Estimates for ideal, clean interfaces

Crystal  Method  Remark  Work of separation W$_{sep}$ [J/m2]
orthorhombic ZnAs(010)/orthorhombic AlGaN$_2$(100) [wurtzite (11-20)] interface  ML-r2SCAN+rVV10  -  1.15
cubic CdTe(110)/orthorhombic YF$_3$(111) interface  ML-r2SCAN+rVV10  -  0.47
Fm-3m LaSb(100) on Pnma Mg2SiO4(100)  ML-r2SCAN+rVV10  this method failed a lab check: work of separation  1.04
monoclinic As$_2$Te$_3$(001)/orthorhombic Sr$_2$SnS$_4$(010) interface  ML-r2SCAN+rVV10  -  0.38
cubic YRh$_2$(111)/hexagonal BeO(0001)B interface  ML-r2SCAN+rVV10  this method failed a lab check: work of separation  2.75
tetragonal CoSn$_2$(110)/rhombohedral RbTmS$_2$(10$\bar{1}$4) interface  ML-r2SCAN+rVV10  this method failed a lab check: work of separation  0.77
cubic NiSi$_2$(111)/hexagonal MoN(11$\bar{2}$0) interface  ML-r2SCAN+rVV10  -  2.73
cubic Nb$_3$Ge(100)/rhombohedral BaGeF$_6$(01$\bar{1}$2) interface  ML-r2SCAN+rVV10  this method failed a lab check: work of separation  1.13
R-3m Sb(0001) on I4/mmm ZrH2(101)  ML-r2SCAN+rVV10  -  0.81
orthorhombic NiB(010)/rhombohedral Bi(01$\bar{1}$2) interface  ML-r2SCAN+rVV10  -  1.37
orthorhombic AuSn$_4$(010)/tetragonal Ca$_4$Bi$_2$O(001) interface  ML-r2SCAN+rVV10  this method failed a lab check: work of separation  0.83
P42/mnm MgTa2O6(100) on Pmn21 Te2SO7(010)  ML-r2SCAN+rVV10  -  0.46
monoclinic TaSe$_3$(001)/orthorhombic VB(010) interface  ML-r2SCAN+rVV10  -  2.53
cubic CaS(100)/monoclinic ZrSe$_3$(001) interface  ML-r2SCAN+rVV10  -  0.34
P4/nmm CaHCl(001) on I-42d MgGeP2(001)  ML-r2SCAN+rVV10  -  0.25
P63/mmc Re(0001) on P4bm Ba2TiSi2O8(100)  ML-r2SCAN+rVV10  this method failed a lab check: work of separation  0.97